Estimates, from a fitted model

compound | ML-estimated stiffness coefficient C12 [GPa]
Ba2Pt, 14.8
Zr3As, 86
GaO4V, 93
CsCu3F7, 26.4
Ru0.49Pt0.51 (P63/mmc), 207
Fe0.4Mn0.6, 78
Ge0.95Se0.25O0.75, 30.4
NaYTiB2O7, 76
Cl5P, 3.89
Mg0.98Ti0.02O2H2, 42.5
LiH2IBr2, 9.1
hexagonal Ho0.25Er0.75 (P63/mmc), 28.3
MgNi, 70
Eu0.99Sr0.01Te, 6.5
Fe0.15Pt0.85, 221
cubic FeAlCo0.05Ni1.95 (Fm-3m), 146